# Values estimated by a neural network (not simulated directly)

Pr3Sc3Ni2Pt (I4/mmm) by ML-DFT (r2SCAN) -> shear modulus G 18.4 GPa
In0.125Al0.375Ga0.5P/In0.0625Ga0.9375P on In0.3125Ga0.6875As(001) by ML-HSE06 + spin-orbit coupling (remark: this method failed a lab check) -> ΔEv (first layer relative to the second layer) -0.24 eV
Bi3TcO7 (P21) by ML-r2SCAN+U -> hole eff. mass 3.6 m_0
(10-11)-oriented Ta4InGeC2 surface (P-6m2) by ML-DFT (PBEsol) -> workfunction 4.09 eV
AlAs1−xPx (x = 0.1875)/InxAl1−xP (x = 0.1875) (substrate: AlAs(001)) by ML-HSE06 + spin-orbit coupling (remark: this method failed a lab check) -> ΔEc (second layer relative to the first layer) -0.17 eV
Zn2CoSiGe2O9 (Cm) by ML-r2SCAN+U -> shear modulus G 65 GPa
amorphous Si-Sc-Ta-O-N (cation ratio Si:Sc:Ta = 56:27:17, N/(N+O) = 0.09) by ML-DFT (r2SCAN) (remark: a learned potential made the glass) -> energy of formation per atom -2.92 eV per atom
AgTaO3/LaAlxIn1−xO3 (x = 0.5) (substrate: SrTiO3(001)) by an ML model of a dielectric-dependent hybrid + spin-orbit coupling (remark: this method failed a lab check) -> ΔEc (second layer relative to the first layer) 2.39 eV
solid solution of rhodium in ruthenium at a temperature of 750 K by ML-DFT (r2SCAN) -> ΔG_seg at grain boundaries -0.18 eV
Bi6MoO9Cl6 (C2/m) by ML-DFT (r2SCAN) -> shear modulus G 29.8 GPa
(100)-oriented Ra2TeF2 surface (I4/mmm), from the bulk band edges by ML-hybrid DFT (HSE06) -> VBM depth below vacuum 3.93 eV
(10-10)-oriented Rb2CaPb2UO9 surface (P-3c1) by ML-DFT (r2SCAN) -> VBM depth below vacuum 5.67 eV